# A fitted model's guesses for known or invented materials (not first-principles results)

We ran ML-DFT-r2SCAN on zinc oxide (000-1) with a TaPt3 overlayer and found that its interface energy is 1.3 J/m². We ran ML-DFT-r2SCAN on a dilute Al impurity in body-centered cubic Ru and found that its heat of solution from its element is -1.1 eV. We ran ML-r²SCAN and r²SCAN+rVV10 on CsK4Cl5 [Immm] and found that its electronic permittivity is 2.3. When amorphous La54Si36Ti10 oxide is calculated with ML-DFT-r2SCAN (remark: a learned potential made the glass), the formation energy is -3.4 eV/atom. We ran ML-r²SCAN+U+rVV10 and HSE06 on Na8TcNiC5O9 [P-1] and found that its electronic permittivity is 3.0. We ran ML-DFT-r2SCAN on Zn3Ni12Zr [P4/mmm] and found that its estimated band gap is 0.0 eV. We ran ML-DFT-r2SCAN on Ir2Mg3Ba2 [C2/m] and found that its plasma frequency is 2.9 eV. When the (100) surface plane of VZnPd4 [Amm2] is calculated with ML-DFT-r2SCAN, the surface energy is 1.6 J/m2. When Ga0.75Al0.25P/Al0.6875In0.3125P, strained to GaAs (110) is calculated with ML-HSE06+SOC (remark: this method failed a lab check), the hole barrier from the first layer into the second is 0.3 eV. When the carbon(0001) (P6_3/mmc)/discandium carbide (0001) (P-3m1) interface is calculated with ML-r²SCAN+rVV10 (remark: this method failed a lab check), the work of separation is 1.7 J/m². We ran ML-DFT-HSE06 on glassy Si0.58Y0.28Ta0.14O1.38N0.37 (remark: a learned potential made the glass) and found that its estimated gap with tail states is 4.2 eV. When selenium-site fluorine (F_Se) in BaB2Se4 [Cccm] is calculated with ML-DFT-HSE06 (remark: further charges may be stable), the transition level above valence band (+1/0) is 2.1 eV.